Surrogate-model predictions

Pm-3m PrHg(110) on Fm-3m Li2Se(111) | estimated r2SCAN+rVV10 (remark: this method failed a lab check: work of separation) | work of separation W_sep 0.66 J m⁻²
I4/mcm Nb5Si3(100) on Pna21 ZnSiN2(010) | estimated r2SCAN+rVV10 (remark: this method failed a lab check: work of separation) | work of separation W_sep 2.84 J m⁻²